Within ML-r²SCAN+rVV10 with HSE06 band edges, Re (0001) in contact with BaO-terminated BaSnO3 (001) is found to have a φBn of -0.5 eV.
crystalline Ti3V on amorphous HfO2 was studied in ML-DFT (r2SCAN) (remark: a learned potential made the glass), where its work of separation with slabs frozen at the interface geometry equals 4.5 J/m².